Machine-learning estimates, not calculations

| Compound | Method | Remark | Result |
|---|---|---|---|
| Fe(110) deposited on YSi(111) (CrB structure) | ML-predicted r2SCAN+rVV10 | this method has passed no lab check, and failed one on pairs that react | work of interfacial separation per unit area 3.1 J/m^2 |
| stannite Cu2CdSnTe4(001) on top of tetragonal BaTiO3(100) | ML-predicted r2SCAN+rVV10 | - | interface separation energy 0.5 J/m^2 |